Surrogate-model predictions

Q: What does ML-r2SCAN+rVV10 give for a WC-type ZrTe(10-11)/L10 NbIr(101) junction?
A: The W_sep is 3.03 J m-2.

Q: What does ML-r2SCAN+rVV10 give for a cubic PtSn2(111)/cubic RbGeI3(110) junction (remark: this method failed a lab check: work of separation)?
A: The W_sep is 0.26 J m-2.

Q: What does ML-r2SCAN+rVV10 give for an orthorhombic Cu3Sn(001)/hexagonal Ta4AlC3(0001) junction?
A: The W_sep is 3.4 J m-2.

Task: estimate the ML-r2SCAN+rVV10 result for a tetragonal LaCuOSe(101)/orthorhombic TlAgTe(100) junction.
Answer: W_sep 0.75 J m-2

Task: estimate the ML-r2SCAN+rVV10 result for a β-KBiS2(10-14)/orthorhombic LaScO3(111) junction.
Answer: W_sep 0.88 J m-2

Task: estimate the ML-r2SCAN+rVV10 result for a rhombohedral Bi(01-12)/hexagonal HfB2(11-20) junction.
Answer: W_sep 1.97 J m-2

Q: What does ML-r2SCAN+rVV10 give for a cubic Ir(100)/fluorite CaF2(110) junction (remark: this method failed a lab check: work of separation)?
A: The W_sep is 0.58 J m-2.

Q: What does ML-r2SCAN+rVV10 give for a cubic ScAuSn(100)/c-BN(110) junction?
A: The W_sep is 0.73 J m-2.

Task: estimate the ML-r2SCAN+rVV10 result for a rutile IrO2(100)/β-Mo2N(100) junction.
Answer: W_sep 3.57 J m-2

Task: estimate the ML-r2SCAN+rVV10 result for a cubic FeCo(110)/defect chalcopyrite ZnIn2Se4(100) junction (remark: this method failed a lab check: work of separation).
Answer: W_sep 1.55 J m-2

Q: What does ML-r2SCAN+rVV10 give for a trigonal Hf2N2S(01-11)/cubic C(100) junction?
A: The W_sep is 2.3 J m-2.

Q: What does ML-r2SCAN+rVV10 give for a tetragonal Ta5Ge3(110)/fcc Al(100) junction?
A: The W_sep is 3.39 J m-2.